Surrogate-model predictions

estimated r²SCAN+rVV10 predicts that tetragonal Ir3Si(001) covered by cubic LaRu2(110) has a W_sep of 4.68 J/m^2.
estimated r²SCAN+rVV10 gives orthorhombic Zr3AlN(001) covered by rhombohedral B13C2(01-12) a W_sep of 4.18 J/m^2.
estimated r²SCAN+rVV10 gives tetragonal TeO2(101) covered by hexagonal MgTe(10-10) a W_sep of 0.57 J/m^2.
estimated r²SCAN+rVV10 gives cubic ThN(100) covered by tetragonal Ba2Nb5O9(001) a W_sep of 1.89 J/m^2.
estimated r²SCAN+rVV10 predicts that a Fe(110) coating on LaOBr(001) (remark: this method failed a lab check: a work of adhesion's change between two substrates) has a W_sep of 0.65 J/m^2.
estimated r²SCAN+rVV10 gives Fm-3m AgBr(100) on R-3c Al2O3(0001) a W_sep of 0.93 J/m^2.
estimated r²SCAN+rVV10 predicts that cubic SrF2(110) covered by cubic CoCr2O4(111) has a W_sep of 1.06 J/m^2.
estimated r²SCAN+rVV10 gives fcc Co(111) covered by D0a TaNi3(001) a W_sep of 4.63 J/m^2.